Dy14Y5Al7Ge17 [P312] by ML-r2SCAN -> compression modulus 82 GPa